Formula	Symmetry	Case	Theory	Ionisation energy [eV]
SrMn2As2	I4/mmm	(211) surface, from the bulk band edges	ML-hybrid DFT (HSE06)	4.1
monoclinic AgMn(FO₄)₂	#12	(001) slab, from the bulk band edges	ML-hybrid DFT (HSE06)	8.5
triclinic VSiF₇	#2	(001) slab, from the bulk band edges	ML-r²SCAN+U	8.5
triclinic K₆Be₈O₁₁	#2	(001) slab, from the bulk band edges	ML-DFT (r2SCAN)	3.7
orthorhombic Sr₃(PO₄)₂	#64	(100) slab, from the bulk band edges	ML-DFT (r2SCAN)	6.7
orthorhombic Sr₆CaZn₃F₂₀	#69	(001) slab, from the bulk band edges	ML-hybrid DFT (HSE06)	8.4
monoclinic Ca₂AlOsS₆	#14	(100) slab, from the bulk band edges	ML-hybrid DFT (HSE06)	6.1
monoclinic GeP	#12	(201̄) slab, from the bulk band edges	ML-hybrid DFT (HSE06)	5.1
monoclinic CaMnAl₂O₆	#15	(110) slab, from the bulk band edges	ML-hybrid DFT (HSE06)	7.9
tetragonal CdAl₄As₄S	#82	(001) slab, from the bulk band edges	ML-DFT (r2SCAN)	5.6
monoclinic Sn₄Se₇	#5	(110) slab, from the bulk band edges	ML-r²SCAN+rVV10	5.5
In2Te3	Imm2	(010) surface, from the bulk band edges	ML-r²SCAN+rVV10	5.2
CaAl2F8	C2/c	(100) surface, from the bulk band edges	ML-DFT (r2SCAN)	10.0
tetragonal NpTiMoO₆	#102	(100) slab, from the bulk band edges	ML-r²SCAN+U	6.0
Ba2RaGeS4	P2/m	(001) surface, from the bulk band edges	ML-hybrid DFT (HSE06)	3.5
orthorhombic MgTiN₂	#33	(100) slab, from the bulk band edges	ML-DFT (r2SCAN)	4.5
RbH2PO4	P21/m	(10-2) surface, from the bulk band edges	ML-hybrid DFT (HSE06)	7.6
orthorhombic Na₂CuP	#63	(023) slab, from the bulk band edges	ML-hybrid DFT (HSE06)	3.4
rhombohedral MoO₃	#167	(112̄0) slab, from the bulk band edges	ML-DFT (r2SCAN)	8.4
rhombohedral BaYScZrO₆	#146	(21̄1̄3) slab, from the bulk band edges	ML-DFT (r2SCAN)	6.2
trirutile Cr₂MoO₆	-	(001) slab, from the bulk band edges	ML-r²SCAN+U	4.7
trigonal Zn₂OSe	#143	(022̄1) slab, from the bulk band edges	ML-hybrid DFT (HSE06)	6.3
orthorhombic SrNiO₂	#63	(111) slab, from the bulk band edges	ML-DFT (r2SCAN)	3.8
trigonal Ba₂GaTaO₆	#164	(101̄0) slab, from the bulk band edges	ML-hybrid DFT (HSE06)	5.3